Surrogate-model predictions

FeS2(100)/Si(100) by surrogate r2SCAN+rVV10 => work of separation 1.78 J/m²